Approximate values from a learned model for materials that may not exist

A bismuth-on-selenium antisite defect (BiSe) in Mg<sub>2</sub>Bi<sub>2</sub>Se<sub>5</sub> (space group P-3m1, #164) (under the most favorable growth conditions for the defect) was studied in ML-r2SCAN+rVV10 with HSE06 band edges (remark: further charges may be stable), where its defect formation energy with E<sub>F</sub> halfway between the VBM and CBM equals 0.65 eV.
A calcium-for-barium substitution (CaBa) in dibarium silicate (space group Pnma, #62) (under the most favorable growth conditions for the defect) was studied in ML-r2SCAN with HSE06 band edges (remark: further charges may be stable), where its defect formation energy with E<sub>F</sub> halfway between the VBM and CBM equals 0.49 eV.
Within ML-r2SCAN with HSE06 band edges, a lanthanum-for-strontium substitution (LaSr) in SrCuAs (space group P6<sub>3</sub>/mmc, #194) (under the most favorable growth conditions for the defect) (remark: further charges may be stable) is found to have a defect formation energy with E<sub>F</sub> halfway between the VBM and CBM of 0.78 eV.
A sulfur interstitial (S<sub>i</sub>) in strontium monosulfide (space group Fm-3m, #225) (under the most favorable growth conditions for the defect) was studied in ML-r2SCAN+rVV10 with HSE06 band edges (remark: further charges may be stable), where its defect formation energy with E<sub>F</sub> halfway between the VBM and CBM equals 1.68 eV.
An interstitial hydrogen atom (H<sub>i</sub>) in AgCuCdGeSe<sub>4</sub> (space group I-4, #82) (under the most favorable growth conditions for the defect) was studied in ML-r2SCAN+rVV10 with HSE06 band edges (remark: further charges may be stable), where its defect formation energy with E<sub>F</sub> halfway between the VBM and CBM equals 1.39 eV.
Within ML-r2SCAN+rVV10 with HSE06 band edges, an interstitial zinc atom (Zn<sub>i</sub>) in Ba<sub>5</sub>Se<sub>4</sub>S (space group Immm, #71) (under the most favorable growth conditions for the defect) (remark: further charges may be stable) is found to have a defect formation energy with E<sub>F</sub> halfway between the VBM and CBM of 1.03 eV.
Within an ML model of the study of a defect (r2SCAN+rVV10, against HSE06's band edges), an interstitial hydrogen atom (H<sub>i</sub>) in SbSiSe<sub>3</sub> (space group P-31m, #162) (remark: further charges may be stable) is found to have a defect formation energy E<sub>f</sub> (E<sub>F</sub> at midgap, most favorable chemical potentials) of 1.18 eV.
A tellurium-on-aluminum antisite defect (TeAl) in ScAl<sub>3</sub>Te<sub>6</sub> (space group R-3m, #166) (under the most favorable growth conditions for the defect) was studied in ML-r2SCAN+rVV10 with HSE06 band edges (remark: further charges may be stable), where its defect formation energy with E<sub>F</sub> halfway between the VBM and CBM equals 1.19 eV.